Approximate values: calculated results with some random noise added.

Checked the approximate HSE migration barrier along [0 1 0] for interstitial indium diffusion in monoclinic aluminum(III) oxide (Al2O3) (C2/m, θ-phase, q=+1) and got about 1.1 eV.
Within the approximate HSE approximation, the migration energy barrier Em parallel to the (0 0 1) plane for diffusion of the Se_As-V_As complex in tetragonal InGaAs2 (P-4m2, ordered zinc-blende, q=+2) (remark: The guest and the vacancy have formal charges of one sign, so they may repel, and be kept together only by the definition) takes the value 2.92 eV.
Based on approximate r²SCAN, the Em (3D) for Na migration by the interstitial mechanism in BAs (F-43m, zinc-blende, charge +1) is estimated at about 2.23 eV.
In the approximate r²SCAN description of diffusion of the Te_As-V_As complex in cubic gallium monoarsenide (GaAs) (F-43m, zinc-blende, q=+2) (remark: The guest and the vacancy have formal charges of one sign, so they may repel, and be kept together only by the definition; The lowest form's or the saddle's largest moves, in the smaller cell and then in HSE06, add up to over 0.8 Å, so HSE06's value is less sure), the Em (3D) is about 2.5 eV.
The value we adopt for the approximate r²SCAN migration barrier along [1 0 1] of interstitial tin diffusion in monoclinic zirconium(IV) oxide (ZrO2) (P21/c, monoclinic, q=+4) is about 2.4 eV.
The entry for S migration by the interstitial mechanism in InP (F-43m, zinc-blende, charge 0) records the approximate r²SCAN Em (3D) as 0.68 eV.
The approximate r²SCAN prediction for the Em (3D) of diffusion of the Sn_Nb-V_Nb complex in cubic columbium (Nb) (Im-3m, bcc) is about 0.37 eV.
Turning to interstitial titanium diffusion in orthorhombic disilicon dinitride oxide (Si2N2O) (Cmc21, orthorhombic, q=+2, unpaired electrons: 2), the approximate r²SCAN migration barrier along [0 0 1] amounts to 0.31 eV.
The entry for diffusion of the Zn_Ni-V_Ni complex in orthorhombic nickel monosilicide (NiSi) (Pnma, orthorhombic) records the approximate r²SCAN migration barrier along [0 1 0] as about 2.2 eV.
We report the approximate r²SCAN Em (3D) for Na migration by the interstitial mechanism in BN (F-43m, zinc-blende, charge +1) as about 1.60 eV.
The table lists the approximate r²SCAN Em (3D) for Au migration by the interstitial mechanism in Ge (Fd-3m, diamond-cubic, charge +1) as 0.22 eV.
Based on approximate HSE, the Em (3D) for Ti migration by the interstitial mechanism in Cu2O (Pn-3m, cuprite, charge +2) (remark: At the lowest form or the saddle a carrier is only weakly bound, and spreads over much of the supercell; The lowest form's or the saddle's largest moves, in the smaller cell and then in HSE06, add up to over 0.8 Å, so HSE06's value is less sure; At the highest saddle the closed shell isn't the lowest electronic state) is estimated at about 0.7 eV.
The entry for diffusion of the P_Te-V_Te complex in cubic zinc telluride (ZnTe) (F-43m, zinc-blende, q=+1) records the approximate HSE Em (3D) as about 2.92 eV.
The approximate r²SCAN functional places the migration barrier along [0 1 0] for interstitial fluorine diffusion in monoclinic aluminum(III) oxide (Al2O3) (C2/m, θ-phase, q=-1) at 0.71 eV.
Here the migration energy barrier Em parallel to the (0 0 1) plane for interstitial phosphorus diffusion in rhombohedral yttrium oxide fluoride (YOF) (R-3m, rhombohedral, q=+5) (remark: r2SCAN's barrier changed by -0.77 eV from the smaller supercell to the larger, so it may not be converged in the cell's size; In r2SCAN another form that isn't compact lies up to 0.1 eV below the one that the barrier counts from; In r2SCAN the search met a form with two or more host atoms on other elements' sites, 4.0 eV under the path's top; The r2SCAN search in 96 sites also met a path whose top is at only about 1.8 eV; The lowest form's or the saddle's largest moves, in the smaller cell and then in HSE06, add up to over 0.8 Å, so HSE06's value is less sure) is given by approximate HSE as 2.5 eV.
According to approximate HSE, the migration energy barrier Em parallel to the (0 0 1) plane for Si migration by the interstitial mechanism in YOF (R-3m, rhombohedral, charge 0) (remark: In r2SCAN a form with the displaced host atom further from the guest, or the host further rearranged, lies up to 0.4 eV below the lowest compact form; In r2SCAN the search met a form with two or more host atoms on other elements' sites, 1.7 eV under the path's top) equals 0.94 eV.
The migration barrier along [2 1 1] that approximate r²SCAN assigns to interstitial platinum diffusion in rhombohedral lithium metatantalate (LiTaO3) (R3c, rhombohedral, q=0) is 0.9 eV.
